Within ML-RPBE, the GeIrSr(1 0 1) surface (Pnma, orthorhombic) is found to have a RPBE adsorption energy of OH of -1.13 eV.

the As$_{12}$Ru$_{5}$Tc(0 1 0) surface (P1, triclinic) was studied in ML-RPBE, where its Cl adsorption energy (RPBE) equals -0.53 eV.

Within ML-RPBE, the Te$_{4}$Zr$_{3}$(10-10) surface (P6$_{3}$/m, hexagonal) is found to have a RPBE adsorption energy of OH of -2.43 eV.

the Ba$_{3}$O$_{5}$(1 1 1) surface (Cmcm, orthorhombic) was studied in ML-r²SCAN, where its E$_{ads}$ of CO (r2SCAN) equals -1.00 eV.